## amorphous As47Zr6La47
ML-r2SCAN+rVV10 results
remark: a learned potential made the glass
Young's modulus: 54 GPa

## V<sub>2</sub>AlC deposited on ZnO(000-1)
ML-r2SCAN with HSE06 band edges results
remark: this method failed a lab check
n-type Schottky barrier height: 0.0 eV

## tetragonal W<sub>5</sub>Si<sub>3</sub>(110) deposited on trigonal ZrSe<sub>2</sub>(0001)
ML-r2SCAN+rVV10 with HSE06 band edges results
remark: this method failed a lab check
n-type Schottky barrier height: 0.1 eV

## LaZn3As3 (P63/mmc), (11-22) surface, from the bulk band edges
ML-r2SCAN+rVV10 results
ionization potential: 4.1 eV

## CaZn<sub>2</sub> (No. 191), (10-11)-oriented surface
ML-r2SCAN results
work function φ: 3.2 eV

## Rh6IrGa (P4/mmm)
ML-r2SCAN, quasi-harmonic to first order results
r2SCAN-calculated average linear thermal expansivity at room temperature: 9 ppm/K

## melt-quenched amorphous Al<sub>37</sub>As<sub>23</sub>Se<sub>40</sub>
ML-r2SCAN with HSE06's shift results
remark: a learned potential made the glass; this method failed a lab check
estimated E<sub>Tauc</sub>: 2.2 eV

## Pt3Zn4 (C2/m), (110) surface
ML-r2SCAN results
work function φ: 4.5 eV

## Lu2O3 (P-3m1), O migration by the vacancy mechanism, charge: -2, path: the easiest
ML-r2SCAN on a learned potential's paths results
migration energy ΔE<sub>m</sub>: 0.5 eV

## InP/Hg0.625Zn0.375Se on InP(001)
ML-HSE06 with spin–orbit coupling results
remark: this method failed a lab check
conduction band discontinuity ΔE<sub>c</sub> (positive if higher in Hg<sub>0.625</sub>Zn<sub>0.375</sub>Se): -0.8 eV

## InAs0.625P0.375/In0.5Al0.5As0.875Sb0.125 on InAs(001)
ML-HSE06 with spin–orbit coupling results
remark: this method failed a lab check
conduction band discontinuity ΔE<sub>c</sub> (positive if higher in In<sub>0.5</sub>Al<sub>0.5</sub>As<sub>0.875</sub>Sb<sub>0.125</sub>): 0.4 eV

## La3Eu2Al4Sn4Sb6Pd6 (P1)
ML-r2SCAN results
elastic shear modulus: 34 GPa